These calculated values have been blurred a little, so none is exact.

Our approximate r²SCAN estimate of the migration barrier for 3D diffusion for the silicon–vacancy pair moving on the gold sublattice in fcc Au is 0.32 eV.
Approximate HSE predicts the [0 0 1] migration barrier for phosphorus hopping between interstitial positions in α-quartz SiO2 (singly positive) (remark: The lowest form's or the saddle's largest moves, in the smaller cell and then in HSE06, add up to over 0.8 Å, so HSE06's value is less sure) to be 1.09 eV.
For a system consisting of Zr migration by the interstitial mechanism in SnO2 (P42/mnm, rutile, charge +4), the approximate HSE [0 0 1] migration barrier is 0.88 eV.
This section concerns argon hopping between interstitial positions in β-Ga2O3 (net charge 0), whose [0 1 0] migration barrier in approximate HSE is 0.93 eV.
Based on approximate r²SCAN, the migration barrier for 3D diffusion for the silver–vacancy pair moving on the tantalum sublattice in rock-salt TaC (remark: The lowest form has the vacancy as far from the guest as the definition allows, so they may repel, and be kept together only by the definition) is estimated at about 5.19 eV.
For aluminum hopping between interstitial positions in tetragonal SnO (triply positive) (remark: The lowest form's or the saddle's largest moves, in the smaller cell and then in HSE06, add up to over 0.8 Å, so HSE06's value is less sure), the barrier to migration along the (0 0 1) plane at the approximate r²SCAN level of theory is 1.76 eV.
The value we adopt for the approximate r²SCAN migration barrier for 3D diffusion of fluorine hopping between interstitial positions in zinc-blende ZnSe (singly negative) is about 1.63 eV.
The migration barrier for 3D diffusion obtained with approximate r²SCAN for phosphorus hopping between interstitial positions in cuprite Cu2O (singly negative) (remark: 1 of the search's elastic bands or relaxations gave no result, which could hide a lower path; In r2SCAN the search met a form with two or more host atoms on other elements' sites, 1.6 eV under the path's top; The lowest form's or the saddle's largest moves, in the smaller cell and then in HSE06, add up to over 0.8 Å, so HSE06's value is less sure) is 1.5 eV.
Approximate r²SCAN predicts the migration barrier for 3D diffusion for sodium hopping between interstitial positions in rhombohedral LiTaO3 (singly positive) to be 2.1 eV.
For reference, the approximate r²SCAN barrier to migration along the (0 0 1) plane for the titanium–vacancy pair moving on the yttrium sublattice in rhombohedral YOF (doubly negative) (remark: In r2SCAN the search met a form with two or more host atoms on other elements' sites, 2.3 eV under the path's top; The lowest form's or the saddle's largest moves, in the smaller cell and then in HSE06, add up to over 0.8 Å, so HSE06's value is less sure) is about 3.1 eV.
The migration barrier for 3D diffusion that approximate r²SCAN assigns to nickel hopping between interstitial positions in zinc-blende GaSb (net charge 0) is about 0.6 eV.
Note that the approximate HSE migration barrier for 3D diffusion for F migration by the vacancy mechanism in BN (P63/mmc, hexagonal, on N's site, paired with a vacancy of N, charge +3) (remark: r2SCAN's barrier changed by -0.39 eV from the smaller supercell to the larger, so it may not be converged in the cell's size; The guest and the vacancy have formal charges of one sign, so they may repel, and be kept together only by the definition; At the highest saddle the closed shell isn't the lowest electronic state) is 4.62 eV.
If you need the [0 0 1] migration barrier for Cr migration by the interstitial mechanism in HfO2 (Pca21, polar orthorhombic, charge +3, unpaired electrons: 3), approximate HSE gives about 3.34 eV.
Q: What is the approximate HSE [0 0 1] migration barrier for the niobium–vacancy pair moving on the zirconium sublattice in monoclinic ZrO2 (triply negative)? A: 3.66 eV.
